Estimates, from a fitted model

# ML-estimated band gap [eV]; ML-estimated highest phonon frequency [meV]; ML-estimated Debye temperature θ_D [K]
Rb0.1Cs0.9F 9.5, 21.4, 170
Rb2SrSnS4 3.2, 43.9, 190
K3Zn3Si3SbP6 1.7, 61.2, 310
Ba2Fe2S3O2 (P2_1/c) 0.9, 71.1, 270
In2Te2O 1.2, 68.7, 160
Al2Zn3S6 3.9, 61.0, 340
Na5Si0.8Cu0.2As3 1.4, 51.0, 260
Rb0.25Cs2.75Sb2I9 2.0, 20.6, 110
Ge0.06Te0.15Pb0.94Se0.85 0.23, 7.60, 170
Y2CrRuO6 1.1, 83.7, 490
Si(SeO3)2 5.8, 118, 390
GaSb0.2As0.8 1.0, 32.8, 320
TaFePdO6 1.5, 99.2, 480
K5NO 1.3, 46.8, 220
Ag3PbSb3S6.93O0.07 1.4, 42.4, 180
CuInS1.4Se0.6 (I-42d) 1.3, 39.7, 250